Ga53S31Sb16 glass
functional: ML-r²SCAN+D3
remark: a learned potential made the glass
estimated electronic band gap ignoring tail states: 1.58 eV

Ga0.8Ta0.2O1.24N0.31 glass
functional: ML-r2SCAN meta-GGA
remark: a learned potential made the glass
estimated band gap including tail states: 2.86 eV

NaLuP2S6 in C2
functional: ML-r²SCAN+rVV10
K_0: 23.6 GPa

Ho3SnTe2 (10-1) surface in C2/m
functional: ML-r2SCAN meta-GGA
surface energy γ: 0.56 J m⁻²

zircon-structured ScPO4(100) with a Cu(001) overlayer
functional: ML-r²SCAN+rVV10 with HSE06 band edges
Schottky barrier height for electrons: 1.96 eV

KAu3GeS4 (110) surface in P212121
functional: ML-r2SCAN meta-GGA
surface energy γ: 0.24 J m⁻²

Al5Sb4P in Cc
functional: ML-HSEsol
formation energy: -0.33 eV atom⁻¹

FeGeMn4O12 in C2/m
functional: ML-r²SCAN+U
conduction-band effective mass: 2.66 m0

SrAg2SiS4 in I222, lanthanum on the silver site (La_Ag)
functional: ML-HSE06 hybrid DFT
remark: further charges may be stable
transition level ε(0/-) measured from the VBM: 1.56 eV

SrY6Hf2MgN10 in P-1, T = 300 K
functional: ML-r2SCAN meta-GGA
k_L (no isotope scattering): 5.8 W/m·K

Ba2GeS4 in Pnma, T = 300 K
functional: ML-r²SCAN+rVV10
k_L (no isotope scattering): 0.50 W/m·K

C14H9CuNO5 in P21
functional: ML-HSE06 hybrid DFT
estimated band gap: 3.53 eV